Estimated by a model fitted to DFT

formula, case, functional, remark, charge-state transition level (4+/5+) referenced to the VBM [eV]
monoclinic HfO2, Fe_i-N_i associate, surrogate hybrid DFT (HSE06), shallow levels aren't counted, 1.22